Machine-learning estimates, not calculations

When C2/c Cu6Sn5(001) on F-43m SiC(110) is calculated with ML-r²SCAN+rVV10 (remark: this method failed a lab check: work of separation), the work of separation per unit area is 2.14 J/m2. We ran ML-r²SCAN+rVV10 on Li(110) on ZrB₂(101̄1) and found that its work of separation per unit area is 2.13 J/m2. We ran ML-r²SCAN+rVV10 on P63/mmc Ti2AlN(0001) on P63/mmc Mg(10-11) and found that its work of separation per unit area is 2.75 J/m2. We ran ML-r²SCAN+rVV10 on P21/m HfSe3(101) on P-3m1 Er2O2Se(0001) and found that its work of separation per unit area is 0.46 J/m2. When Cmcm Nb2B3(010) on Pnnm Ti2Se(100) is calculated with ML-r²SCAN+rVV10, the work of separation per unit area is 3.29 J/m2. When a K(110) coating on 4H-type SiC(101̄0) is calculated with ML-r²SCAN+rVV10 (remark: this method failed its lab check), the interface separation energy is 1.22 J/m2. When Cr₃C(011) on YFeO₃(100) is calculated with ML-r²SCAN+rVV10 (remark: this method failed a lab check: work of separation), the work of separation per unit area is 3.33 J/m2. We ran ML-r²SCAN+rVV10 on V₃S(110) on MnF₂(100) (remark: this method failed a lab check: work of separation) and found that its work of separation per unit area is 1.36 J/m2. We ran ML-r²SCAN+rVV10 on BaZnF₄(010) on CsS(101) and found that its work of separation per unit area is 0.35 J/m2. When ThIr₅(0001) on Ti₆O(0001) is calculated with ML-r²SCAN+rVV10, the work of separation per unit area is 7.24 J/m2. We ran ML-r²SCAN+rVV10 on NdS₂(010) on Pr₂O₂Se(011̄1) and found that its work of separation per unit area is 0.85 J/m2. We ran ML-r²SCAN+rVV10 on TiRu(110) on InTe(100) and found that its work of separation per unit area is 2.22 J/m2.